Estimated by a model fitted to DFT

Task: estimate the ML-r²SCAN+rVV10 result for tetragonal Sn (110) on rock-salt InTe (111).
Answer: work of interfacial separation 0.84 J/m2

Q: What does ML-r²SCAN+rVV10 give for cubic YB₁₂ (111) on rhombohedral CaSnF₆ (011̄2) (remark: this method failed a lab check: work of separation)?
A: The work of interfacial separation is 0.66 J/m2.

Q: What does ML-r²SCAN+rVV10 give for P6322 Ni3N(10-11) on R3m NiS(10-11)?
A: The work of interfacial separation is 3.08 J/m2.

Task: estimate the ML-r²SCAN+rVV10 result for Sr (001) on a C54-type TiSi₂ (010) substrate (remark: this method has passed no lab check, and failed one on pairs that react).
Answer: work of separation (WoS) 1.83 J/m2

Q: What does ML-r²SCAN+rVV10 give for rhombohedral As (0001) on cubic SrTiO₃ (100) (remark: this method failed a lab check: work of separation)?
A: The work of interfacial separation is 0.47 J/m2.

Task: estimate the ML-r²SCAN+rVV10 result for trigonal Ho₂O₂Se (0001) on CaFe2O4-type SrIn₂O₄ (101).
Answer: work of interfacial separation 1.07 J/m2

Q: What does ML-r²SCAN+rVV10 give for I4/mmm TaNi2(001) on P4/nmm BaHI(001) (remark: this method failed a lab check: work of separation)?
A: The work of interfacial separation is 0.65 J/m2.

Q: What does ML-r²SCAN+rVV10 give for fcc Ag (111) on cubic ZrO₂ (110) (remark: this method failed a lab check: work of separation)?
A: The work of interfacial separation is 0.87 J/m2.

Task: estimate the ML-r²SCAN+rVV10 result for tetragonal SrNb₄O₆ (001) on tetragonal AlInP₂ (001) [zincblende (100)] (remark: this method failed a lab check: work of separation).
Answer: work of interfacial separation 1.32 J/m2

Q: What does ML-r²SCAN+rVV10 give for I4/mcm Hf2Si(211) on P4/mmm MnPd(001)?
A: The work of interfacial separation is 3.66 J/m2.

Task: estimate the ML-r²SCAN+rVV10 result for α-Po (100) on orthorhombic GeS (001) (remark: this method failed a lab check: work of separation).
Answer: work of interfacial separation 0.31 J/m2

Task: estimate the ML-r²SCAN+rVV10 result for cubic ZrIr₃ (100) on pyrite-type PdAs₂ (100).
Answer: work of interfacial separation 3.27 J/m2

Task: estimate the ML-r²SCAN+rVV10 result for B2 TiRe (111) on hexagonal Tb (101̄1).
Answer: work of interfacial separation 3.83 J/m2

Task: estimate the ML-r²SCAN+rVV10 result for hexagonal MnSb (101̄1) on scheelite-type HfGeO₄ (112) (remark: this method failed a lab check: work of separation).
Answer: work of interfacial separation 1.25 J/m2

Q: What does ML-r²SCAN+rVV10 give for Bi (0001) on a Si-terminated Mo₅Si₃ (110) substrate (remark: this method has passed no lab check, and failed one on pairs that react)?
A: The work of separation (WoS) is 0.8 J/m2.

Q: What does ML-r²SCAN+rVV10 give for hexagonal ScTe (101̄1) on fcc Al (100)?
A: The work of interfacial separation is 1.68 J/m2.